Estimated by a model fitted to DFT

crystal & functional & remark & work of separation [J/m²] \\
\hline
Fm-3m Ir2P(110) on P4/nmm TaMoN(001) & ML-predicted r2SCAN+rVV10 & - & 2.19 \\
cubic AcH2(110) covered by tetragonal TiAl(101) & ML-predicted r2SCAN+rVV10 & - & 1.46 \\
B2 HoHg(100) covered by orthorhombic WP2(021) & ML-predicted r2SCAN+rVV10 & - & 3.46 \\
Fm-3m LaMg3(111) on R-3m NaRhO2(10-14) & ML-predicted r2SCAN+rVV10 & this method failed a lab check: work of separation & 2.42 \\
cubic LaH2(111) covered by cubic Ir(111) & ML-predicted r2SCAN+rVV10 & - & 3.63 \\
Ga(010) deposited on baddeleyite-type ZrO2(111) & ML-predicted r2SCAN+rVV10 & this method failed a lab check: a work of adhesion's change between two substrates & 0.69 \\
tetragonal Mo5Ge3(100) covered by cubic ZrN(100) & ML-predicted r2SCAN+rVV10 & - & 1.92 \\
I4/mmm In(001) on P6/mmm ScB2(10-11) & ML-predicted r2SCAN+rVV10 & - & 1.71 \\
orthorhombic CaZrO3(100) covered by rhombohedral perovskite LaCuO3(11-20) & ML-predicted r2SCAN+rVV10 & this method failed a lab check: work of separation & 2.8 \\
tetragonal Sr3Ti2O7(001) covered by rhombohedral Bi(0001) & ML-predicted r2SCAN+rVV10 & this method failed a lab check: work of separation & 0.37 \\
hexagonal Hf(10-11) covered by CsCl-type TiTc(100) & ML-predicted r2SCAN+rVV10 & - & 5.77 \\
hexagonal BaNiO3(11-20) covered by bct In(001) & ML-predicted r2SCAN+rVV10 & this method failed a lab check: work of separation & 1.42 \\